Estimates, from a fitted model

Columns: ML-estimated energy gap [electron volts]; ML-estimated mean atomic volume [Å³ per atom]; ML-estimated Debye temperature [K]
Bi₂SeSCl₂: 1.61 26.3 158
Al₀.₀₂Ga₀.₀₂Ge₀.₉₉Te₀.₉₆S₀.₀₄: 0.71 27.3 215
RbErCdTe₃: 1.79 35.0 144
BiNb₂ErO₈: 3.46 13.02 370
TlYSe₂: 1.54 28.5 194
RuPbBr: 0.69 23.7 190
Ni₀.₂Mg₀.₈O: 4.50 9.26 842
YbYS₃: 2.02 22.6 287
Sr₆FeGe₅N₁₂C₆: 2.54 15.99 362
Mg₂GaSe₄: 2.34 24.3 246
Ba₂EuOsO₆: 1.36 14.90 343
ScTlO₂: 2.55 14.96 313
Fe₀.₁Co₀.₉Sb₂O₄: 2.26 15.25 252
Cr₀.₅₉Sb₁.₄₁Se₃: 0.66 24.8 190
Li₁₂Cu₆Ge₆Se₂₄: 1.53 22.3 248
K2VCu0.95Ag0.05S4: 1.84 25.0 229
Li₂HgGeSe₄: 1.72 24.2 203
CeB₅ClO₁₁ (space group P2₁/c): 3.54 12.82 445
K₀.₉Cs₀.₁Ag₂PS₄: 2.93 22.9 220
SrS₀.₂₅Se₀.₇₅: 3.82 29.5 270
Tl₂CdGeS₄: 2.27 25.2 166
Rb₀.₉₄K₀.₀₆LaSe₂: 3.18 33.6 200
Li3GaP2: 2.23 16.35 503
InAsSe2O: 1.65 22.6 187